* Sr2La2MnW2O12 (R-3m, No. 166): ML-HSE06 predicted energy band gap 2.45 eV
* Sr2Si3SnO10 (R3m): ML-r2SCAN average electron effective mass 0.50 m_0
* Ca2ScGaS5 (Pnma, No. 62): ML-r2SCAN predicted energy band gap 2.26 eV
* I4/mcm pentatungsten trisilicide (110) with a F-43m zinc sulfide (110) overlayer: ML-r2SCAN+rVV10 (remark: this method failed a lab check) work of separation 1.80 J/m^2
* Pnma molybdenum trioxide (100) with a R-3m Bi4Se3(0001) overlayer: ML-r2SCAN+rVV10 (remark: this method failed a lab check) work of separation 0.36 J/m^2
* Ba3SiGe3P6 (023) (Cmme, No. 67): ML-r2SCAN surface energy 0.58 J/m^2
* post-aragonite BaCO3, nitrogen on the oxygen site (N_O): ML-HSE06 (remark: further charges may be stable) transition level ε(0/+1) measured from the VBM 0.57 eV
* Ga0.09Ge0.03Se0.88 glass: ML-r2SCAN+rVV10 (remark: a learned potential made the glass) density (d) 4.30 g/cc